# Learned estimates of DFT results

Zn2Be5O7 (C2) by ML-hybrid DFT (HSE06) → predicted least direct gap 5.83 eV